Compound; Space group; Functional; Result
PdSi3; Im-3, no. 204; ML-r²SCAN; α_V/3 at 300 K 7.3 10⁻⁶/K
Li8LaSc3O10; Cmmm, no. 65; ML-r2SCAN, quasi-harmonic to first order; α_V/3 at 300 K (r2SCAN) 14.8 10⁻⁶/K
Sr3Pd2; C2/c, no. 15; ML-r2SCAN, quasi-harmonic to first order; α_V/3 at 300 K (r2SCAN) 16.2 10⁻⁶/K
SrTe4O9; P2/c, no. 13; ML-r2SCAN, quasi-harmonic to first order; α_V/3 at 300 K (r2SCAN) 14.7 10⁻⁶/K
Co2Sn3O8; C2/m, no. 12; ML-r2SCAN, quasi-harmonic to first order; α_V/3 at 300 K (r2SCAN) 6.1 10⁻⁶/K
MgHf12PbGe4C6; P-6, no. 174; ML-r²SCAN; α_V/3 at 300 K 7.5 10⁻⁶/K
Pd5PbAl; P4/mmm, no. 123; ML-r2SCAN, quasi-harmonic to first order; α_V/3 at 300 K (r2SCAN) 13.0 10⁻⁶/K
Ca5VO6; C2/m, no. 12; ML-r2SCAN, quasi-harmonic to first order; α_V/3 at 300 K (r2SCAN) 11.0 10⁻⁶/K
CrW7; Im-3m, no. 229; ML-r²SCAN; α_V/3 at 300 K 4.7 10⁻⁶/K
As; R-3m; ML-r2SCAN+rVV10, quasi-harmonic to first order; α_V/3 at 300 K (r2SCAN) 12.7 10⁻⁶/K
Cu2MnSiS4; Pmn2_1, no. 31; ML-r²SCAN; α_V/3 at 300 K 9.2 10⁻⁶/K
HfTh2N3; P1, no. 1; ML-r²SCAN; α_V/3 at 300 K 6.4 10⁻⁶/K
Sc4Cd2FeAg5O7; C2/m, no. 12; ML-r²SCAN; α_V/3 at 300 K 11.2 10⁻⁶/K
Na3Li3Ca4Mo2O12; P4/n; ML-r²SCAN; α_V/3 at 300 K 17.0 10⁻⁶/K
SrAl2C2; P-3m1, no. 164; ML-r²SCAN; α_V/3 at 300 K 8.0 10⁻⁶/K
BaCaY2MgS6; Cmc2_1, no. 36; ML-r2SCAN+rVV10; α_V/3 at 300 K 11.3 10⁻⁶/K
Mg5Au6Ag4Si16; F-43m, no. 216; ML-r2SCAN, quasi-harmonic to first order; α_V/3 at 300 K (r2SCAN) 13.2 10⁻⁶/K
BaPtAl2; R-3m, no. 166; ML-r2SCAN, quasi-harmonic to first order; α_V/3 at 300 K (r2SCAN) 11.1 10⁻⁶/K
Ba16Cr3Mo3N16; R-3c, no. 167; ML-r²SCAN; α_V/3 at 300 K 13.3 10⁻⁶/K
CoSnNbO6; P321, no. 150; ML-r²SCAN; α_V/3 at 300 K 5.0 10⁻⁶/K
InTi8Si15O47F; P1, no. 1; ML-r2SCAN, quasi-harmonic to first order; α_V/3 at 300 K (r2SCAN) 3.4 10⁻⁶/K
Ti7WC8; P4_332, no. 212; ML-r²SCAN; α_V/3 at 300 K 5.9 10⁻⁶/K
Ra3V13Si2O36; I-4m2, no. 119; ML-r2SCAN, quasi-harmonic to first order; α_V/3 at 300 K (r2SCAN) 5.1 10⁻⁶/K
In2CoSb3O9; Cm, no. 8; ML-r2SCAN, quasi-harmonic to first order; α_V/3 at 300 K (r2SCAN) 6.6 10⁻⁶/K